formula & symmetry & case & theory & remark & result \\
\hline
CP2 & P21/m & neutral missing C atom (VC), C-rich limit & ML-r2SCAN meta-GGA & - & formation energy 1.34 eV \\
nickel disilicide (111)/tetragonal barium titanate (100) & - & - & ML-r2SCAN+rVV10 with HSE06 band edges & this method failed a lab check & electron barrier 0.08 eV \\
ZnTe & P6422 & (20-21) surface & ML-r2SCAN+rVV10 & - & ionization energy 5.35 eV \\
Ba2SrW2 & P4/mbm & - & ML-r2SCAN meta-GGA & - & plasma frequency 2.34 eV \\
PdGaS2 & I-42d & temperature: 300 & ML-r2SCAN meta-GGA & - & mean lattice thermal conductivity with one isotope of each element at 300 K by the Boltzmann equation in r2SCAN 3.19 W/(m K) \\
Ca2ZnN2(001) on barium hexafluorostannate (11-20) & - & - & ML-r2SCAN+rVV10 with HSE06 band edges & - & valence offset (film less substrate) 6.87 eV \\
In0.125Ga0.875As0.9375P0.0625/ZnS0.5625Te0.4375 on GaAs(001) & - & - & ML-HSE06 with spin–orbit coupling & this method failed a lab check & electron barrier from the first layer into the second 0.54 eV \\
amorphous SiC2.65N1.35 (ρ = 2.559 g/cm³) & - & - & ML-r2SCAN+rVV10 & a learned potential made the glass & formation energy -0.06 eV/atom \\
Ba3Sc2MoO9 & C2/m & - & ML-HSE06 hybrid DFT & - & electronic permittivity 4.56 \\
FeTiTaO6 & P42nm & - & ML-r2SCAN+U & without LO-TO splitting & highest zone-center phonon frequency 839 cm-1 \\
Au & Fm-3m & dilute Pt solute & ML-r2SCAN meta-GGA & - & heat of solution from its element 0.05 eV \\
cadmium tin phosphide (110) on cubic strontium zirconate (110) & - & - & ML-r2SCAN+rVV10 with HSE06 band edges & - & valence offset (film less substrate) 2.67 eV \\
La2Ru2Zn & C2/c & - & ML-r2SCAN meta-GGA & - & plasma frequency 2.15 eV \\
Zr2SiMo9Os & R3m & - & ML-PBEsol with spin–orbit coupling & - & phonon-limited resistivity at 300 K 46.0 μΩ cm \\
Be2Fe on Ga2AsSb(001) & - & - & ML-r2SCAN meta-GGA & - & interface energy 1.88 J/m² \\
MgIn3Cu2Ni4Au6 & P4/mmm & - & ML-r2SCAN, quasi-harmonic to first order & - & mean linear thermal expansion at 300 K by r2SCAN 17.4 10⁻⁶/K \\